Formula	Symmetry	Method	Result
Na2Y2Cu(BO3)3	Ima2	ML-HSE	predicted direct gap E_g^dir 3.93 eV
ScHf3Mo8	R-3m	ML-r²SCAN	reflectance at a wavelength of 550 nm 63.0 %
In(NO3)3	Imma	ML-r2SCAN + spin-orbit coupling	r2SCAN+SOC band gap 3.48 eV
C14H16CuN6S2	Cmc21	ML-r²SCAN	vibrational contribution to the free energy at 100 K 203.7 meV per atom